BeP2O6 [I-42d] by ML-DFT-r2SCAN → modulus of rigidity 46 GPa
monoclinic Cu7Ga8O19 [C2/c, monoclinic] by ML-DFT-r2SCAN → ΔH_f -1.5 eV per atom
orthorhombic Mn3Sr2Sb2O2(112) surface [Pmma, orthorhombic] by ML-DFT-r2SCAN → work function φ 3.4 eV
hexagonal Ti2PbBaO6(10-10) surface [P6_3mc, hexagonal] by ML-DFT-r2SCAN → IP 5.2 eV
a-Ge19Sb5Se56Si20 by ML-r²SCAN with HSE06's shift (remark: a learned potential made the glass; this method failed a lab check) → predicted Tauc gap 1.5 eV
monoclinic ZnPt6Rh [C2/m, monoclinic] by ML-DFT-r2SCAN → ΔH_f -0.2 eV per atom
Ba4SeS3 [Cmmm] by ML-DFT (LDA) → modulus of rigidity 26 GPa
rhombohedral Fe3VSc2(11-20) surface [R-3m, rhombohedral] by ML-DFT-r2SCAN → surface energy per unit area 2.1 J/m^2
R-3c Ti2O3(0001) on Immm Na2PtO2(011) by ML-r²SCAN+rVV10 with HSE06 band edges (remark: this method failed a lab check) → n-type Schottky barrier height 0.8 eV
K5C5O9 [C2] by ML-GW (G₀W₀@HSE06) → predicted band gap 6.6 eV
a-Si0.84Nb0.16O2.08 by ML-r²SCAN+rVV10 (remark: a learned potential made the glass) → formation energy -2.9 eV per atom
ZrSiSe(001)/ZrS3(001) Schottky contact by ML-r²SCAN+rVV10 with HSE06 band edges (remark: this method failed a lab check) → n-type Schottky barrier height 0.4 eV
interface of AlP with In0.375Al0.1875Ga0.4375As0.5P0.5, coherently strained to (110)-oriented GaAs by ML-HSE06 with spin–orbit coupling (remark: this method failed a lab check) → conduction band offset of In0.375Al0.1875Ga0.4375As0.5P0.5 with respect to AlP 0.3 eV
monoclinic La2Y2Ag2TeO10 [P2_1/c, monoclinic] by ML-DFT-HSE06 → high-frequency relative permittivity 4.0
tetragonal ordered Cd0.5Zn0.5SnSb2 [I-4, tetragonal] by ML-r²SCAN+rVV10 → ΔH_f -0.1 eV per atom
a-Si0.8B0.14Ti0.06O1.93 by ML-r²SCAN+rVV10 (remark: a learned potential made the glass) → formation energy -2.9 eV per atom
YAl3O6 [P21/c], (001) surface by ML-r²SCAN+rVV10 → IP 6.5 eV
hexagonal MgTi2C [P6_3/mmc, hexagonal], V_{Ti} migration, path: the easiest by ML-r²SCAN on a learned potential's paths → diffusion barrier 2.4 eV
orthorhombic SnMnSr2S5 [Cmc2_1, orthorhombic] by ML-r²SCAN+rVV10 → hole mass 3.1 mₑ
RaAlBO4 [Cm] by ML-DFT-r2SCAN (remark: without LO-TO splitting) → highest Γ-point phonon frequency 1060 cm⁻¹
amorphous In71Ge20Ti9 oxide by ML-r²SCAN+rVV10 (remark: a learned potential made the glass) → Young's modulus (Y) 102 GPa
interface of LaGa0.5Y0.5O3 with LaAl0.25Sc0.75O3, coherently strained to (001)-oriented SrZr0.5Hf0.5O3 by an ML model of a dielectric-dependent hybrid with spin–orbit coupling (remark: this method failed a lab check) → valence band offset of LaGa0.5Y0.5O3 with respect to LaAl0.25Sc0.75O3 -0.1 eV
LaZn(100)/RuGa2(010) Schottky contact by ML-r²SCAN+rVV10 with HSE06 band edges (remark: this method failed a lab check) → n-type Schottky barrier height 0.8 eV
cubic PtIr2Ag7 [Im-3m, cubic] by ML-DFT-r2SCAN → orientation-averaged linear expansion coefficient α(300 K) 15 ppm/K
amorphous SiO2/HfO2 with a mixed-oxide dipole layer (75% Sc, 25% Al) by ML-DFT-r2SCAN (remark: a learned potential made the glass; this method failed a lab check; the HfO2 is largely crystalline) → threshold voltage shift -0.07 V
interface of AlGaN (Al content 18.75%) with In0.25Al0.625Ga0.125N, coherently strained to (0001)-oriented AlN by ML-HSE06 with spin–orbit coupling (remark: this method failed a lab check) → valence band offset of Al0.1875Ga0.8125N with respect to In0.25Al0.625Ga0.125N -0.1 eV
tetragonal ZnTa2Zr3 [P4/mmm, tetragonal] by ML-DFT-r2SCAN → K_0 120 GPa
tetragonal AlZn2AgTe4 [I-42m, tetragonal] by ML-r²SCAN+rVV10 → K_0 51 GPa
orthorhombic C4H4AgN3O2 [Pca2_1, orthorhombic] by ML-r²SCAN+rVV10 → hole mass 6 mₑ
Y4Ir3TaO14 [R-3m], Ir migration by the vacancy mechanism, charge: 3, path: the easiest by ML-r²SCAN on a learned potential's paths → diffusion barrier 2.6 eV
orthorhombic AlAuMgCa(113) surface [Amm2, orthorhombic] by ML-DFT-r2SCAN → surface energy per unit area 0.9 J/m^2
tetragonal Al2PbS4 [I422, tetragonal] by ML-r²SCAN+rVV10 → K_0 47 GPa